trigonal cesium barium tantalum chloride CsBaTa$_6$Cl$_{18}$ (space group P-31c, No. 163) was studied in ML-r2SCAN+rVV10, where its SOC-corrected cohesive energy equals 4.67 eV/atom.

Within ML-r2SCAN, monoclinic SnCd$_3$Se$_2$F$_6$ (space group C2/m, No. 12) is found to have a predicted E$_g$^dir of 2.62 eV.

Within ML-r2SCAN, hexagonal intermetallic LaGa$_{15}$ (space group P-6m2, No. 187) is found to have an imaginary part of the interband dielectric function at 2 eV of 27.6.

TiCrP2O8F2 (space group Pnma) was studied in ML-r2SCAN, where its predicted volume deformation potential of the band gap a$_V$ equals -1.07 eV.

Within ML-r2SCAN, orthorhombic intermetallic Zr$_6$Hf$_5$Zn (space group Immm, No. 71) is found to have a mean interband ε″ (800–2500 nm) of 51.5.

The (001) facet of triclinic RuMgLaRaO$_6$ (space group P-1, No. 2) (from the bulk band edges) was studied in ML-r2SCAN, where its electron affinity χ equals 2.56 eV.

Within ML-r2SCAN+rVV10, orthorhombic intermetallic Li$_2$Cr$_2$UHf$_6$ (space group Amm2, No. 38) is found to have a density of 11.1 g/cm^3.

tetragonal intermetallic Ca$_3$GaSn (space group P4$_3$2$_1$2, No. 96) was studied in ML-HSE06, where its density equals 3.48 g/cm^3.

Within ML-r2SCAN, tetragonal hafnium rhodium platinum boride Hf$_2$Rh$_4$Pt$_2$B (space group I4/mmm, No. 139) is found to have a ħω_p,min of 3.03 eV.

Within ML-r2SCAN+U+rVV10, hexagonal W$_5$Rb$_3$KI$_9$Cl$_9$ (space group P6$_3$/mmc, No. 194) is found to have a volume per atom of 34.1 A^3/atom.

rhombohedral copper nickel tin sulfide Cu$_2$NiSn$_3$S$_8$ (space group R-3m, No. 166) was studied in ML-HSE06, where its predicted energy gap including spin-orbit interaction equals 1.42 eV.

Within ML-r2SCAN, Pt5GaSe (space group R-3) is found to have a modulus of hydrostatic compression of 177 GPa.

Within ML-r2SCAN, triclinic zirconium tin lead oxide ZrSnPbO$_4$ (space group P1, No. 1) is found to have an electronic polarizability of 17.4 Å³ per formula unit.

Within ML-r2SCAN, cubic calcium hafnium arsenide Ca$_3$HfAs (space group Pm-3m, No. 221) is found to have an optical dielectric constant (real part, 633 nm) of 2.1.

Within ML-r2SCAN, Ti4PuS10 (space group I4/m) is found to have a separation between the lowest conduction band and the next one of the same spin of 0.01 eV.

Within ML-r2SCAN, Cr2Ni9Zn (space group P4/mmm) is found to have an imaginary part of the interband dielectric function at 1 eV of 57.